Machine-learning estimates, not calculations

Compound	Functional	Work of separation per unit area [J/m^2]
RuAl (111) on a Ni2In3 (01-11) substrate	ML-estimated r2SCAN+rVV10	3.3
CoAl (100) on a NiAs (10-11) substrate	ML-estimated r2SCAN+rVV10	4.33